# Surrogate-model predictions (not first-principles results)

With ML-r²SCAN with HSE06 band edges, we obtain for La incorporated on the Ba sublattice (La_Ba) in Ba2Zr7O16 [R-3] (in the growth limit that most favours this defect) (remark: further charges may be stable) a formation energy ΔEf with the Fermi level at the center of the bandgap of -1.92 eV.

With an ML model of the study of a defect (r²SCAN+rVV10, against HSE06's band edges, with one trapped carrier's self-interaction removed), we obtain for F on Se's site in CaSn2Se3 [Immm] (remark: further charges may be stable) a formation energy of the defect with the Fermi level at mid-gap, under growth conditions that favour it of 1.27 eV.

With ML-r²SCAN with HSE06 band edges, we obtain for C incorporated on the O sublattice (C_O) in BeGeO3 [C2/c] (in the growth limit that most favours this defect) (remark: further charges may be stable) a formation energy ΔEf with the Fermi level at the center of the bandgap of 5.01 eV.

Calculations on As on the O site (As_O) in CsAsO2 [Pbca] (in the growth limit that most favours this defect) with ML-r²SCAN+rVV10 with HSE06 band edges (remark: further charges may be stable) yield a formation energy ΔEf with the Fermi level at the center of the bandgap of 2.50 eV.

With an ML model of the study of a defect (r²SCAN, against HSE06's band edges, with one trapped carrier's self-interaction removed), we obtain for Ga incorporated on the Sc sublattice (Ga_Sc) in Sc3RhO6 [R-3] (remark: further charges may be stable) a formation energy of the defect with the Fermi level at mid-gap, under growth conditions that favour it of 0.45 eV.

With ML-r²SCAN with HSE06 band edges, we obtain for an O interstitial (O_i) in RaIn2O4 [Cccm] (in the growth limit that most favours this defect) (remark: further charges may be stable) a formation energy ΔEf with the Fermi level at the center of the bandgap of 1.90 eV.

Calculations on Mn incorporated on the Cu sublattice (Mn_Cu) in Cu3PSe2S2 [Pmn2_1] with an ML model of the study of a defect (r²SCAN, against HSE06's band edges) (remark: further charges may be stable) yield a formation energy of the defect with the Fermi level at mid-gap, under growth conditions that favour it of 1.00 eV.

With ML-r²SCAN with HSE06 band edges, we obtain for K incorporated on the Ba sublattice (K_Ba) in BaMo3O10 [P2_1/c] (in the growth limit that most favours this defect) (remark: further charges may be stable) a formation energy ΔEf with the Fermi level at the center of the bandgap of 0.91 eV.

With ML-r²SCAN+rVV10 with HSE06 band edges, we obtain for an As monovacancy (V_As) in Th3SbAs3 [P-4] (in the growth limit that most favours this defect) (remark: further charges may be stable) a formation energy ΔEf with the Fermi level at the center of the bandgap of 0.82 eV.

With ML-r²SCAN+rVV10 with HSE06 band edges, we obtain for Li incorporated on the Cd sublattice (Li_Cd) in Cu2CdGeTe3S [Cm] (in the growth limit that most favours this defect) (remark: further charges may be stable) a formation energy ΔEf with the Fermi level at the center of the bandgap of 0.08 eV.

Calculations on Sn incorporated on the Al sublattice (Sn_Al) in Ag2Al2Te3S [C2] (in the growth limit that most favours this defect) with ML-r²SCAN+rVV10 with HSE06 band edges (remark: further charges may be stable) yield a formation energy ΔEf with the Fermi level at the center of the bandgap of 0.83 eV.

Calculations on interstitial La in La2ZrO5 [Pnma] (in the growth that favours it most) with ML-r²SCAN with HSE06 band edges (remark: further charges may be stable) yield a formation energy ΔEf with the Fermi level at the center of the bandgap of -0.79 eV.